formula, space group, method, remark, result
Na4HgIn(PS4)3, R3c, ML-HSE, without LO-TO splitting, highest-frequency Γ mode without LO–TO splitting 599 cm⁻¹
C12H20S6, I41/a, ML-r2SCAN+rVV10, -, hole mass 6.8 m0